Estimates from a network trained on simulations for materials that may not exist:

ML-r²SCAN+rVV10 run on Pm-3m NbIr3(111) on a Pnma SrCaSi(001) substrate (remark: this method failed a lab check) finished: separation work = 2.54 J/m2
ML-r²SCAN+rVV10 run on Sb in R-3m, no. 166, isolated W solute atom finished: enthalpy of dissolution of the solute from its elemental form = 3.23 eV
ML-hybrid DFT (HSE06) run on Li2HgZnF8 in C2/m, no. 12 finished: estimated electronic band gap = 0.96 eV
an ML model of a learned potential run on amorphous Te51As30Ta11Se8 finished: density = 5.38 g/cm3
ML-HSE06 + SOC run on CdSe/CdS0.5Se0.5 heterojunction on a (001) Zn0.125Cd0.875Se substrate (remark: this method failed a lab check) finished: conduction band offset Ec(CdS0.5Se0.5) − Ec(CdSe) = 0.07 eV
ML-DFT (r2SCAN) run on Co4In(1 0 0) surface in Fm-3m, no. 225 finished: E_surf = 1.49 J/m2
ML-r²SCAN+rVV10 with HSE06 band edges run on F-43m DyNiSb(110)/P4/nmm LaCuOSe(102) heterojunction (remark: 4f levels left out) finished: valence band offset Ev(DyNiSb) − Ev(LaCuOSe) = 1.08 eV
ML-HSE06 + SOC run on AlAs0.6875Sb0.3125/In0.375Al0.625As0.4375Sb0.5625 heterojunction on a (001) InP substrate (remark: this method failed a lab check) finished: conduction band offset Ec(In0.375Al0.625As0.4375Sb0.5625) − Ec(AlAs0.6875Sb0.3125) = 0.20 eV